Estimates, from a fitted model

The ML-estimated index n exhibited by MnZn2P2 is 3.5.